These calculated values have been blurred a little, so none is exact

According to approximate HSE06, a vacancy on the C site next to a V_C vacancy in 4H-SiC in P63mc has a charge-neutral pair binding energy of 1.53 eV.
According to approximate HSE06, C on O's site next to Ti on Hf's site in baddeleyite-type HfO2 (remark: C_O–Ti_Hf(+6) may not be converged; the host may rearrange around C_O(+6); C_O(+6) may not be converged) has a reaction energy gain for C_O(+6) + Ti_Hf(0) → C_O–Ti_Hf(+6) of 0.56 eV.